# Neural-network predictions for real and hypothetical materials (not calculations)

Calculations on the (101) surface of Ga2SiO5 (P21/m) with ML-r2SCAN meta-GGA yield a predicted surface band gap of 3.77 eV.
With ML-r2SCAN meta-GGA, we obtain for Mg8Sn24Ir7Pt (C2/m) an elastic modulus c13 of 56 GPa.